A fitted model's guesses for known or invented materials

an ML model of the study of adsorption in HSE06 (starting from r²SCAN+rVV10's structures) run on Zr15Se19 (10-10) surface in P6_3/m finished: HSE06 adsorption energy of S = -3.08 eV
ML-RPBE run on Co3Bi3Rh6O16 in P21/m, (001) surface finished: E_ads of OOH (RPBE) = 3.40 eV
ML-BEEF-vdW, on RPBE's structures run on ScCuHg2 (100) surface in I4/mmm finished: H adsorption energy (BEEF-vdW) = -0.20 eV
ML-RPBE run on Pd3S2 (01-12) surface in R32 finished: E_ads of CH3 (RPBE) = 1.02 eV
ML-r2SCAN run on Nb3Au2 (103) surface in I4/mmm finished: Ead of F using r²SCAN = -2.34 eV
ML-RPBE run on Ti19N20 in P-1, (001) surface finished: energy of hydrogen adsorption with the revised Perdew–Burke–Ernzerhof (RPBE) functional = 0.19 eV
ML-RPBE run on Ta7MoSi16 in P222, (110) surface finished: energy of hydrogen adsorption with the revised Perdew–Burke–Ernzerhof (RPBE) functional = -0.20 eV
an ML model of the study of adsorption in HSE06 (starting from r²SCAN's structures) run on LuAgPb (0001) surface in P-62m finished: HSE06 adsorption energy of H = -0.79 eV
an ML model of the study of adsorption in HSE06 (starting from r²SCAN's structures) run on Ca2In2S5 in Ima2, (010) surface finished: HSE06 adsorption energy of F = 0.18 eV
ML-RPBE run on TaSi3 (0001) surface in R-3m finished: energy of carbon adsorption with the revised Perdew–Burke–Ernzerhof (RPBE) functional = 2.44 eV
ML-r2SCAN run on Nb2RhP (110) surface in C2/m finished: Ead of H using r²SCAN = -0.91 eV
an ML model of the study of adsorption in HSE06+D4 (starting from r²SCAN's structures) run on Ni2Ge3 (410) surface in Pnma finished: sulfur adsorption energy E_ads at the HSE06-D4 level = -0.93 eV
an ML model of the study of adsorption in HSE06+D4 (starting from r²SCAN+rVV10's structures) run on CsLa2Rh3AuGe3 (001) surface in P-4m2 finished: oxygen adsorption energy E_ads at the HSE06-D4 level = 0.16 eV
ML-r2SCAN run on La2Pd5Sn3 in C2/c, (001) surface finished: ΔE_ads(COOH) at the r²SCAN level = -1.60 eV
ML-RPBE run on LaMoN3 (110) surface in P4mm finished: energy of chlorine adsorption with the revised Perdew–Burke–Ernzerhof (RPBE) functional = -0.89 eV
ML-r2SCAN run on cubic CsFeO2 (111) surface finished: Ead of O using r²SCAN = 1.09 eV